Calculated results with some random noise added

According to approximate hybrid DFT (HSE06), O on C's site next to O on C's site in C (Fd-3m) has a binding energy of the complex (O_C⁰ + O_C⁰ → (O_C–O_C)⁰, positive = bound) of 4.8 eV.

According to approximate hybrid DFT (HSE06), the Al_Zn–F_O center in monoclinic indium gallium zinc oxide (InGaZnO4) (P2/m, No. 10) (long-range-ordered alloy) has a binding energy of the complex (Fermi energy at the conduction band edge, positive = bound) of -0.52 eV.

At the approximate DFT (r2SCAN) level, Ru migration by the vacancy mechanism in Ta (Im-3m) (bcc, on Ta's site, paired with a vacancy of Ta) shows a barrier to long-range migration in three dimensions of 1.93 eV.

At the approximate hybrid DFT (HSE06) level, the Zn_Ga–V_P center in gallium monophosphide (GaP) shows a double acceptor level (-2/-1) above Ev of 1.58 eV.

According to approximate hybrid DFT (HSE06), the N_Si–S_Si center in elemental silicon (Si) has a binding energy of the complex (N_Si⁰ + S_Si⁰ → (N_Si–S_Si)⁰, positive = bound) of 1.99 eV.

According to approximate DFT (r2SCAN), Mn_i migration in tetragonal tin(IV) oxide (SnO2) (P42/mnm, No. 136) (rutile, +3 charge state, unpaired electrons: 4) has a migration energy barrier along the [0 0 1] direction of 0.63 eV.

According to approximate hybrid DFT (HSE06), As_N in aluminium nitride (AlN) (remark: As_N can rearrange into a lower defect) has a triple donor level (+2/+3) above Ev of 0.7 eV.

According to approximate hybrid DFT (HSE06), the As_Ge–O_i center in germanium (Ge) has a binding energy of the complex (neutral pair from neutral constituents, positive = bound) of 0.1 eV.

At the approximate hybrid DFT (HSE06) level, the P_Si–V_O center in α-quartz silicon(IV) oxide (remark: the host may rearrange around P_Si–v_O(+2)) shows a double donor level (+1/+2) below Ec of 6.99 eV.

According to approximate hybrid DFT (HSE06), the Al_Zr–Ta_Hf center in monoclinic ordered Hf0.5Zr0.5O2 (Pc, No. 7) (long-range-ordered alloy) (remark: some electrons of Al_Zr–Ta_Hf(-3) may be the host's own; some electrons of Al_Zr–Ta_Hf(-4) may be the host's own) has a transition level (-4/-3) above Ev of 5.24 eV.

According to approximate hybrid DFT (HSE06), the Al_Zn–V_Zn center in zinc telluride (ZnTe) has an acceptor level (-1/0) below Ec of 2.16 eV.

According to approximate hybrid DFT (HSE06), Fe migration by the interstitial mechanism in AlAs (F-43m) (zinc-blende, charge 0, unpaired electrons: 2) has a barrier to long-range migration in three dimensions of 1.29 eV.